{"compound": "ZnTlCrO4", "space_group": "Imma", "method": "ML-r2SCAN+U", "largest spin moment within a sphere [μB]": 2.51}
{"compound": "Sr2CoWO6", "space_group": "P-1", "system": "(10-1) surface", "method": "ML-r2SCAN+U", "filled surface states above valence top [eV]": 0.139}
{"compound": "InBr(010) on top of YVO4(100)", "method": "ML-r2SCAN+rVV10 with HSE06 band edges", "conduction offset (film less substrate) [eV]": 0.69}
{"compound": "Bi(0001) on Hf-ended SrHfO3(101) (orthorhombic perovskite structure)", "method": "ML-r2SCAN+rVV10", "remark": "this method failed a lab check", "work of adhesion (at most twice the metal's surface energy) [J/m²]": 0.440}
{"compound": "BF3", "space_group": "R-3c", "method": "ML-r2SCAN", "vibrational free energy (50 K) [meV/atom]": 92.9}
{"compound": "Pt7Co2Ga", "space_group": "I4/mmm", "method": "ML-r2SCAN", "longitudinal sound speed [km/s]": 4.38}
{"compound": "Lu2HgSe4 (lutetium mercury selenide)", "space_group": "Fd-3m, cubic", "method": "ML-DD-r2SCANH with spin-orbit coupling", "excess of the least direct gap over the band gap by DD-r2SCANH [eV]": 0.000}
{"compound": "Ge4Nb6O26Sr3", "space_group": "P-62m, hexagonal", "method": "ML-r2SCAN", "electron mass (along c) [m_e]": 0.42}